crystal; symmetry; case; method; remark; result
P4Si28Zn5; P2/m; P vacancy, in the growth that favours it most; ML-r2SCAN with HSE06 band edges; further charges may be stable; formation energy with Fermi level in mid gap 2.4 eV
Al2GeO5; P-1; Al self-interstitial, in the growth that favours it most; ML-r2SCAN with HSE06 band edges; further charges may be stable; formation energy with Fermi level in mid gap 4.0 eV
weberite-type O7TaY3; C2221; H in an interstitial position, in the growth that favours it most; ML-r2SCAN with HSE06 band edges; further charges may be stable; formation energy with Fermi level in mid gap 0.7 eV
AgBa2Sb; Fm-3m; S substituting for Sb, in the growth that favours it most; ML-r2SCAN+rVV10 with HSE06 band edges; further charges may be stable; formation energy with Fermi level in mid gap 1.3 eV
BaMgTe2; Pnma; Sb substituting for Te, in the growth that favours it most; ML-r2SCAN+rVV10 with HSE06 band edges; further charges may be stable; formation energy with Fermi level in mid gap 0.8 eV
Nb2O5; C2/m; Zr on Nb's site; an ML model of the study of a defect (r2SCAN, against HSE06's band edges); further charges may be stable; defect's formation energy in mid-gap, under the growth that favours it 0.7 eV
Ag2GeHgSe3Te; Cm; B in an interstitial position; an ML model of the study of a defect (r2SCAN+rVV10, against HSE06's band edges); further charges may be stable; defect's formation energy in mid-gap, under the growth that favours it 2.1 eV
La3ScO6; R-3; interstitial H; an ML model of the study of a defect (r2SCAN, against HSE06's band edges); further charges may be stable; defect's formation energy in mid-gap, under the growth that favours it 0.8 eV
Bi2Se3Sr6; C2/m; Sr vacancy, in the growth that favours it most; ML-r2SCAN+rVV10 with HSE06 band edges; further charges may be stable; formation energy with Fermi level in mid gap 1.7 eV
Cu4GeP10; R3m; Ge vacancy, in the growth that favours it most; ML-r2SCAN with HSE06 band edges; further charges may be stable; formation energy with Fermi level in mid gap 2.1 eV
ordered Sc0.125Al0.875N; Cm; Be substituting for Al, in the growth that favours it most; ML-r2SCAN with HSE06 band edges; further charges may be stable; formation energy with Fermi level in mid gap 1.0 eV
Cu2O3Zr; C2/m; Cr substituting for Zr, in the growth that favours it most; ML-r2SCAN+rVV10 with HSE06 band edges; further charges may be stable; formation energy with Fermi level in mid gap 0.2 eV